Surrogate-model predictions

A substitutional Sc impurity at the Al site adjacent to a substitutional Ca impurity at the Al site (Sc_{Al}–Ca_{Al}) in wurtzite AlN was studied in ML-estimated HSE06, where its E_bind (positive means attraction) for E_F = E_v + E_g/2 equals -0.04 eV.